Approximate values: calculated results with some random noise added.

Here the pair binding energy (positive means attraction) for neutral pair from neutral constituents for the hydrogen–sulfur complex (Hᵢ–S_Ge) in diamond-cubic Ge (Fd3̄m) is given by approximate DFT-HSE06 as 1.35 eV.
If approximate HSE06 + spin-orbit coupling is used for the junction between CdSe₀.₈₇₅S₀.₁₂₅ and InSb₀.₄₃₇₅P₀.₅₆₂₅ on a (110) GaSb substrate (remark: this method failed a lab check: barrier for electrons), the resulting conduction band step from CdS₀.₁₂₅Se₀.₈₇₅ to InP₀.₅₆₂₅Sb₀.₄₃₇₅ is 0.23 eV.
For reference, the approximate DFT-r2SCAN ΔG_seg at grain boundaries for the Rh(Te) alloy at 700 K is -0.77 eV.
Approximate DFT-HSE06 pair binding energy (positive means attraction) for neutral pair from neutral constituents for In on Ga's site next to N on O's site in β-Ga2O3 (C2/m): -0.07 eV.
With approximate DFT-HSE06, the pair binding energy (positive means attraction) for neutral pair from neutral constituents for the hydrogen–aluminum complex (Hᵢ–Al_Zn) in zinc blende ZnS (F4̄3m) is 3.18 eV.
Note on Sn in place of Al or Ga at the interface of Al0.25Ga0.75N on GaN(0001) (2.85×10¹⁴ per cm²): segregation energy from bulk Al₀.₂₅Ga₀.₇₅N with approximate DFT-HSE06 is about 0.0 eV.
The approximate r²SCAN+rVV10 with HSE06 band edges data give the conduction band step from antimonene to Bi₂Te₂Se for a Bi₂Te₂Se/antimonene heterobilayer (remark: unreliable, as it has next to no gap) as -1.45 eV.
For a system consisting of vacancy-mediated carbon diffusion on the oxygen sublattice in orthorhombic hafnium oxide HfO₂ (Pca2₁, polar orthorhombic, q = -2), the approximate DFT-r2SCAN 3D migration energy Em (upper bound) is 3.1 eV.
With approximate DFT-r2SCAN, the minimum segregation energy for the Ag(La) alloy at 500 K is about -1.0 eV.
As for Se in place of As or P at the interface of In0.5Al0.5As on InP(001) (1.43×10¹⁴ per cm²), the energy to move the impurity from the main interface site to the P site in the fourth atomic layer of InP with approximate DFT-r2SCAN comes out at about -0.01 eV.
With the approximate DFT-r2SCAN functional, the solute–vacancy pair binding energy (negative = repulsive) for vacancy-mediated titanium diffusion on the copper sublattice in cubic Cu (Fm3̄m, fcc) works out to about 0.13 eV.
The short answer is that the approximate r²SCAN with HSE06 band edges ΦBp for Er₃Si₅ in contact with Si (111), with Cl segregated at the interface (remark: this method failed its lab check; 4f levels left out) is about 1.10 eV.
